Estimates, from a fitted model

Columns: ML-estimated static dielectric constant; ML-estimated melting temperature [K]; ML-estimated energy gap [eV]
In<sub>2</sub>CuTe<sub>4</sub>: 12.9 989 0.9
La<sub>3</sub>Co<sub>5</sub>O<sub>12</sub> (Ia-3d): 14.4 1843 1.3
SrPr<sub>2</sub>ZnS<sub>5</sub>: 19.8 1637 2.5
Ca<sub>2</sub>CuCl<sub>2</sub>O<sub>1.8</sub>S<sub>0.2</sub>: 9.8 1239 2.4
BaSm3Sb3O13: 15.7 1937 4.1
SrNa<sub>2</sub>MnO<sub>4</sub>: 12.0 1547 1.8
KSn<sub>4</sub>As<sub>3</sub>O<sub>12</sub>: 11.5 1149 3.2
Li<sub>9</sub>ScMo<sub>6</sub>O<sub>24</sub>: 7.5 1142 4.0
F: 2.82 78.0 6.1
Ca<sub>3</sub>(LaO<sub>3</sub>)<sub>2</sub>: 24.2 2247 5.4
Ba<sub>0.82</sub>Sr<sub>0.18</sub>MoO<sub>4</sub>: 9.5 1702 4.4
Yb<sub>7</sub>Lu<sub>3</sub>Sn<sub>4</sub>O<sub>23</sub>: 17.8 2339 3.8
NdAuO<sub>3</sub>: 12.9 1728 2.4
NaAl(MoS<sub>4</sub>)<sub>2</sub>: 7.9 973 2.1
Sr<sub>3</sub>Mn<sub>2</sub>SnO<sub>7</sub>: 15.0 1914 2.3
RuSi<sub>2</sub>: 32.1 1839 0.8
K<sub>3</sub>PO<sub>4</sub> (Pmn2<sub>1</sub>): 6.8 1299 6.1
NaCuVO<sub>4</sub>: 9.9 1163 2.0
InCl<sub>2</sub>: 10.2 525 3.8
V<sub>4</sub>Si<sub>3</sub>Mo<sub>2</sub>O<sub>22</sub>: 10.7 1038 2.4
Dy3PSe2O: 16.6 2006 1.6
EuI<sub>3</sub>: 8.0 841 1.7
Ba<sub>2</sub>In<sub>6</sub>Si<sub>2</sub>O<sub>15</sub>: 13.0 1947 3.8
Li<sub>2</sub>ZnTiO<sub>4</sub>: 10.9 1477 4.1
S3YYb (Pnma): 17.7 1800 2.0
LaV2BrO9: 12.0 1038 2.9
NaAlS<sub>3</sub>Cl<sub>4</sub>O<sub>6</sub>: 5.0 464 4.7
FeSbWSe<sub>5</sub>: 26.1 1025 0.9
BaNb2As2O9: 68 1342 3.2
V<sub>1.8</sub>Yb<sub>0.2</sub>O<sub>5</sub>: 17.1 1164 2.0
GeTe<sub>3</sub>H<sub>2</sub>O<sub>8</sub> (P6<sub>3</sub>mc): 11.0 839 4.0
AlRuF<sub>6</sub> (R-3): 5.1 995 2.7